Estimated by a model fitted to DFT

Task: estimate the surrogate r²SCAN+rVV10 result for the cubic AlAs(110)/cubic K₂Te(110) interface.
Answer: work of separation 0.6 J m-2

Task: estimate the surrogate r²SCAN+rVV10 result for Fm-3m Co2MnSi(111) on P4/mbm Nb3B2(100).
Answer: work of separation 4.91 J m-2

Q: What does surrogate r²SCAN+rVV10 give for the cubic PrPt₂(110)/orthorhombic MgSiN₂(010) interface (remark: this method failed a lab check: work of separation)?
A: The work of separation is 2.08 J m-2.

Q: What does surrogate r²SCAN+rVV10 give for the hexagonal WC(101̄0)/cubic Cu₂O(110) interface (remark: this method failed a lab check: work of separation)?
A: The work of separation is 1.7 J m-2.

Task: estimate the surrogate r²SCAN+rVV10 result for the trigonal TiSe₂(0001)/hexagonal CaAgAs(101̄0) interface (remark: this method failed a lab check: work of separation).
Answer: work of separation 0.86 J m-2

Q: What does surrogate r²SCAN+rVV10 give for I41/a CaZnF4(112) on R-3m Bi2Te3(0001)?
A: The work of separation is 0.26 J m-2.

Task: estimate the surrogate r²SCAN+rVV10 result for the cubic TaC(100)/cubic BP(100) interface (remark: this method failed a lab check: work of separation).
Answer: work of separation 3.07 J m-2

Task: estimate the surrogate r²SCAN+rVV10 result for the orthorhombic SrHfO₃(010)/cubic ZnGa₂O₄(100) interface.
Answer: work of separation 2.1 J m-2

Task: estimate the surrogate r²SCAN+rVV10 result for the cubic Li₂Te(110)/hexagonal BaAl₂O₄(0001) interface.
Answer: work of separation 1.11 J m-2

Q: What does surrogate r²SCAN+rVV10 give for the cubic ZrRu(110)/cubic RuAl(100) interface?
A: The work of separation is 4.92 J m-2.

Task: estimate the surrogate r²SCAN+rVV10 result for the cubic YPd₃(100)/cubic SrS(100) interface (remark: this method failed a lab check: work of separation).
Answer: work of separation 1.61 J m-2

Task: estimate the surrogate r²SCAN+rVV10 result for the rhombohedral NaRhO₂(0001)/orthorhombic Na₂PtO₂(011) interface.
Answer: work of separation 1.52 J m-2

Q: What does surrogate r²SCAN+rVV10 give for the tetragonal RuO₂(100)/cubic Cu(111) interface?
A: The work of separation is 2.03 J m-2.

Q: What does surrogate r²SCAN+rVV10 give for the hexagonal Ru(101̄1)/tetragonal Si₃Ge(112) [diamond structure (110)] interface (remark: this method failed a lab check: work of separation)?
A: The work of separation is 4.14 J m-2.

Q: What does surrogate r²SCAN+rVV10 give for the cubic Th(111)/orthorhombic Ag₂GeS₃(110) interface (remark: this method failed a lab check: work of separation)?
A: The work of separation is 2.96 J m-2.

Q: What does surrogate r²SCAN+rVV10 give for Immm Ti3B4(001) on F-43m GaN(110) (remark: this method failed a lab check: work of separation)?
A: The work of separation is 3.4 J m-2.

Task: estimate the surrogate r²SCAN+rVV10 result for Ta(110) on KMgF₃(110) (remark: this method failed a lab check: a work of adhesion's change between two substrates).
Answer: work of separation 0.79 J m-2

Task: estimate the surrogate r²SCAN+rVV10 result for the orthorhombic CaTi₂O₄(001)/tetragonal Ta₂Si(112) interface.
Answer: work of separation 2.54 J m-2

Q: What does surrogate r²SCAN+rVV10 give for the trigonal Ta₂C(0001)/hexagonal Ho(0001) interface?
A: The work of separation is 3.57 J m-2.

Q: What does surrogate r²SCAN+rVV10 give for the cubic FeRh(110)/rhombohedral PdCoO₂(011̄2) interface?
A: The work of separation is 3.11 J m-2.

Q: What does surrogate r²SCAN+rVV10 give for Pnma PtSi(011) on Im-3m Na(100)?
A: The work of separation is 1.62 J m-2.

Q: What does surrogate r²SCAN+rVV10 give for R-3m B(01-12) on R32 Ga7Te10(01-12)?
A: The work of separation is 1.67 J m-2.

Task: estimate the surrogate r²SCAN+rVV10 result for the hexagonal Co(0001)/rhombohedral NaInSe₂(101̄4) interface (remark: this method failed a lab check: work of separation).
Answer: work of separation 1.41 J m-2

Task: estimate the surrogate r²SCAN+rVV10 result for the tetragonal FePt(101)/trigonal TiSe₂(0001) interface.
Answer: work of separation 1.09 J m-2

Q: What does surrogate r²SCAN+rVV10 give for the hexagonal ThIr₅(112̄1)/hexagonal Cd(0001) interface?
A: The work of separation is 2.76 J m-2.

Task: estimate the surrogate r²SCAN+rVV10 result for the tetragonal RuO₂(100)/orthorhombic Ni₂Si(001) interface.
Answer: work of separation 2.82 J m-2

Q: What does surrogate r²SCAN+rVV10 give for the hexagonal K₃P(0001)/monoclinic Nb₂O₅(100) interface?
A: The work of separation is 0.72 J m-2.

Task: estimate the surrogate r²SCAN+rVV10 result for Ag(001) on CeO2(111) (fluorite structure) (remark: this method failed a lab check: a work of adhesion's change between two substrates).
Answer: work of separation 0.93 J m-2

Task: estimate the surrogate r²SCAN+rVV10 result for the tetragonal MoO₂(100)/cubic VTc(111) interface.
Answer: work of separation 2.93 J m-2

Task: estimate the surrogate r²SCAN+rVV10 result for the cubic TmMg(100)/cubic Al(100) interface.
Answer: work of separation 2.47 J m-2

Q: What does surrogate r²SCAN+rVV10 give for Cd(0001) on AlN(10−10) (wurtzite structure) (remark: this method failed its lab check)?
A: The work of separation is 1.2 J m-2.

Task: estimate the surrogate r²SCAN+rVV10 result for the cubic Co(111)/hexagonal CdSe(0001)A interface (remark: this method failed a lab check: work of separation).
Answer: work of separation 1.63 J m-2